Estimates, from a fitted model

For each compound: ML-estimated static dielectric constant; ML-estimated mean atomic volume [Å³]; ML-estimated formation enthalpy per atom [eV/atom]; ML-estimated Debye temperature [kelvin]; ML-estimated bandgap [eV]
La3BrO4 | 17.0 19.01 -3.64 310 5.2
Mg2ScTaO6 | 17.4 10.92 -3.35 570 5.0
Ba7V4MoO20 | 12.6 16.06 -2.96 321 2.9
FeIO3 | 11.7 14.40 -1.03 290 2.1
Ba4YFe3O10 | 19.5 15.65 -2.67 368 2.4
EuH2BrO2 | 9.3 13.36 -2.04 282 3.2
monoclinic ErMg4B3O10 (Cm) | 9.1 10.10 -3.12 624 6.5
AgMoO8RuSb | 17.0 12.31 -1.41 375 1.5
Sm0.41Lu0.59F3 | 9.3 13.23 -4.36 327 9.7
BaZrSi3S9 | 10.7 23.8 -1.29 278 3.1
Ca3Hg10WCl6O13 | 11.2 17.87 -1.39 178 2.9
TbSbO4 | 13.5 12.89 -2.68 422 4.1
Rb0.95K0.05Br | 4.80 40.7 -2.02 136 7.0
Ca2CuTeO6 | 12.8 11.79 -2.16 458 2.7
cubic Ta4Li13Br3N10 (Fm-3m) | 12.1 13.30 -1.14 372 3.0
Ba2Y0.0353Ta0.0007NbInO6.05 | 29.9 14.25 -2.96 456 3.7